Estimated by a model fitted to DFT

{"formula": "Pm-3m BaNbO3(110) on P6222 NbSi2(0001)", "xc": "surrogate r²SCAN+rVV10", "work of separation per unit area [J m-2]": 1.62}
{"formula": "Au(111)/Zr5Te4(110) stack", "xc": "surrogate r²SCAN+rVV10", "work of separation per unit area [J m-2]": 1.5}
{"formula": "TiIr3(100)/ZrC(100) stack", "xc": "surrogate r²SCAN+rVV10", "work of separation per unit area [J m-2]": 3.27}
{"formula": "MoP2(010)/NiSi2(111) stack", "xc": "surrogate r²SCAN+rVV10", "work of separation per unit area [J m-2]": 1.59}
{"formula": "MgAu(111)/TaS2(0001) stack", "xc": "surrogate r²SCAN+rVV10", "work of separation per unit area [J m-2]": 1.56}
{"formula": "CoSi2(111)/TiIr3(100) stack", "xc": "surrogate r²SCAN+rVV10", "work of separation per unit area [J m-2]": 4.68}
{"formula": "MoO3(100)/Li2Te(110) stack", "xc": "surrogate r²SCAN+rVV10", "work of separation per unit area [J m-2]": 0.51}
{"formula": "CaAg(010)/cubic GaN(110) stack", "xc": "surrogate r²SCAN+rVV10", "remark": "this method failed a lab check: work of separation", "work of separation per unit area [J m-2]": 2.03}